Q: What does ML-HSE06 give for C2H7N7O3 in Fdd2?
A: The estimated energy band gap is 4.95 eV.

Task: estimate the ML-HSE06 result for InAg2SbO6 in Pc.
Answer: estimated energy band gap 1.39 eV

Task: estimate the ML-HSE06 result for Ba3Dy2ZrTl2S9 in P-1 (remark: 4f levels left out).
Answer: estimated energy band gap 2.02 eV

Task: estimate the ML-HSE06 result for RuLa5RbO13 in P2_1/c.
Answer: estimated energy band gap 1.43 eV

Task: estimate the ML-HSE06 result for Ca2ThTe4 in Cmmm.
Answer: estimated energy band gap 1.96 eV

Task: estimate the ML-HSE06 result for HfScC2 in C2/m.
Answer: estimated energy band gap 0.00 eV

Task: estimate the ML-HSE06 result for RbCdBr3·H2O in Cc.
Answer: estimated energy band gap 4.33 eV

Q: What does ML-G0W0 with spin-orbit coupling give for Ba3PbSeS3 in Pm-3m?
A: The estimated energy band gap is 1.54 eV.